A fitted model's guesses for possibly hypothetical materials.

| Crystal | Space group | System | Method | IP [eV] |
|---|---|---|---|---|
| monoclinic ZrTl8Pt3Se3O9 | Cm, No. 8 | (1 1 -1) facet, from the bulk band edges | ML-r2SCAN+rVV10 | 4.72 |
| monoclinic Hf(AsO4)F | C2/m, No. 12 | (0 0 1) facet, from the bulk band edges | ML-HSE06 | 10.73 |
| monoclinic Hg3Te2IBr | C2/m, No. 12 | (1 1 -2) facet, from the bulk band edges | ML-r2SCAN+rVV10 | 5.98 |
| orthorhombic CsAsO3 | Cmce, No. 64 | (1 1 0) facet, from the bulk band edges | ML-HSE06 | 7.12 |
| C16H36Ag2N4Se5 | C2 | (20-1) surface, from the bulk band edges | ML-HSE06 | 4.83 |
| trigonal Be14Zn5S19 | P31, No. 144 | (02-21) facet, from the bulk band edges | ML-r2SCAN | 6.43 |
| SrCu2O3 | Cmmm | (130) surface, from the bulk band edges | ML-HSE06 | 5.06 |
| orthorhombic SrWO4 (strontium tungstate) | Pnna, No. 52 | (0 1 0) facet, from the bulk band edges | ML-HSE06 | 6.73 |
| rhombohedral ordered MgHf0.5Zr0.5N2 | R-3m, No. 166 | (10-11) facet, from the bulk band edges | ML-HSE06 | 4.47 |
| Cs4Ru2OCl10 | I4/mmm | (100) surface, from the bulk band edges | ML-HSE06 | 6.15 |
| triclinic CsKTe3O10 | P-1, No. 2 | (0 1 0) facet, from the bulk band edges | ML-r2SCAN | 6.29 |
| tetragonal CuCd2GaS4 | I-42m, No. 121 | (1 0 1) facet, from the bulk band edges | ML-HSE06 | 6.08 |
| Ga4SbP3 | Amm2 | (122) surface, from the bulk band edges | ML-r2SCAN+rVV10 | 4.92 |
| orthorhombic RaSrCu2Pb2O6 | Immm, No. 71 | (1 0 3) facet, from the bulk band edges | ML-r2SCAN | 4.01 |
| monoclinic Ba2LuAlO5 | P21/c, No. 14 | (1 0 0) facet, from the bulk band edges | ML-HSE06 | 6.31 |
| rhombohedral Cr2(SeO4)3 | R-3, No. 148 | (10-14) facet, from the bulk band edges | ML-HSE06 | 8.91 |
| monoclinic RbPdF4·H2O | C2/c, No. 15 | (1 0 -1) facet, from the bulk band edges | ML-HSE06 | 7.47 |
| cubic KBaF3 | Pm-3m, No. 221 | (1 1 0) facet, from the bulk band edges | ML-r2SCAN+U | 7.12 |
| cubic MnLa2Se4 | Fd-3m, No. 227 | (1 0 0) facet, from the bulk band edges | ML-r2SCAN | 5.56 |
| monoclinic Rb2Cu2Hf3Se8 | C2/m, No. 12 | (2 0 -1) facet, from the bulk band edges | ML-r2SCAN+rVV10 | 3.50 |
| tetragonal Sr2Co3O4I2 | I4/mmm, No. 139 | (1 0 3) facet, from the bulk band edges | ML-HSE06 | 5.29 |
| orthorhombic CdZnAsBr | Pmma, No. 51 | (1 0 0) facet, from the bulk band edges | ML-HSE06 | 5.85 |
| orthorhombic Ca2CrRe2O12 | Pba2, No. 32 | (0 0 1) facet, from the bulk band edges | ML-r2SCAN | 8.66 |
| triclinic Al2TeO6 | P1, No. 1 | (-1 3 1) facet, from the bulk band edges | ML-r2SCAN | 8.33 |